Rough figures, taken from calculations and perturbed at random.

Evaluating the E_b for Fermi level at the conduction band minimum (positive if bound) for a pair made of an Al-for-Hf substitution and a W-for-Hf substitution in ordered Hf0.5Zr0.5O2 (Pc, long-range-ordered alloy) (remark: some electrons of Al_Hf–W_Hf(-5) may be the host's own; Al_Hf–W_Hf(-5) may not be converged; some electrons of W_Hf(-6) may be the host's own; W_Hf(-6) may not be converged; the host may rearrange around W_Hf(-6)) with approximate DFT-HSE06 gives 0.3 eV.
We report the approximate DFT-HSE06 E_b for neutral pair from neutral constituents (positive if bound) for a pair made of interstitial C and interstitial C in 4H-carborundum as 5.1 eV.
Within the approximate PBE0 approximation, the (-/2-) charge transition level above the VBM for La on Ca's site next to a vacancy of F in CaF2 (Fm-3m) takes the value 9.43 eV.
Estimated E_b for C_Si^0 + V_Si^- ⇌ (C_Si-V_Si)^- (positive if bound) for a pair made of a C antisite on the Si site and a Si vacancy in 4H-carborundum (remark: C_Si–v_Si can rearrange into a lower defect; v_Si can rearrange into a lower defect) (approximate DFT-r2SCAN): 0.31 eV.
Our approximate DFT-HSE06 estimate of the E_b for Cl_O^+ + Sr_Zr^2- ⇌ (Cl_O-Sr_Zr)^- (positive if bound) for a pair made of a Cl-for-O substitution and a Sr-for-Zr substitution in monoclinic zirconium(IV) oxide is about 0.65 eV.
Checked the approximate DFT-HSE06 E_b for neutral pair from neutral constituents (positive if bound) for a pair made of an O-for-N substitution and a H interstitial defect in boron nitride (F-43m) and got about 3.85 eV.
For GaAs(100) contacted by NiB (remark: this method failed its lab check), we find the approximate r2SCAN with HSE06 band edges p-type barrier height to be 0.10 eV.
